Calculated results with some random noise added

With approximate HSE06, we obtain for a single Be atom replacing C adjacent to a single Sn atom replacing C in cubic diamond (C) a transition level above valence band (-1/-2) of 5.11 eV.
With approximate HSE06, we obtain for one F atom in place of a host C atom immediately neighbouring an empty C lattice site in 4H-SiC a 0/-1 level relative to the VBM of 2.54 eV.
Calculations on migration of the vanadium interstitial in monoclinic HfO2 (charge state +2, unpaired electrons: 3) with approximate r2SCAN meta-GGA yield a migration energy along [1 0 1] of 2.83 eV.
Calculations on the V_Al defect in the first coordination shell of N at a site normally held by O in θ-Al2O3 (C2/m) with approximate HSE06 (remark: N_O–v_Al(-3) may not be converged; N_O–v_Al can rearrange into a lower defect) yield a transition level above valence band (-2/-3) of 4.41 eV.